Learned estimates of DFT results for real and hypothetical materials (not simulated directly):

Crystal, Symmetry, Functional, ρ(300 K) [uOhm cm]
VIr3, Pmmn, ML-r²SCAN, 19.1
TaGe₉, "Cmmm, #65", ML-r²SCAN, 42.6
Al₃Si, "Pm3̄m, #221", ML-GGA-PBEsol, 4.9
Y₇Hf₃Te₈, "Fm3̄m, #225", ML-GGA-PBEsol, 94
Cu2AuZn2, P-3m1, ML-r²SCAN, 6.1
La₃MgRh, "Pc, #7", ML-GGA-PBEsol, 229
CeThBe₄Si₄, "P4/mmm, #123", ML-r²SCAN, 25.6
Er₃TiAl₂Re₂W, "C2, #5", ML-r²SCAN, 87
La₃In₃Ge₃As₆Pb₈, "P4/mmm, #123", ML-r²SCAN, 71
Al₁₅Ni, "Pm3̄m, #221", ML-GGA-PBEsol, 6.2
BaPdBi2, I4/mcm, ML-r²SCAN, 77
Zr₂Sc₃Cu₁₅, "R3̄m, #166", ML-r²SCAN, 45.3
BaPd6In4, P-6m2, ML-r²SCAN, 22.1
LiY₂AlB₈, "Pm, #6", ML-GGA-PBEsol, 14.6
Hf₃V₈Sn, "P4₂nm, #102", ML-PBEsol + SOC, 195
GaBi, "P4/nmm, #129", ML-r²SCAN, 40.6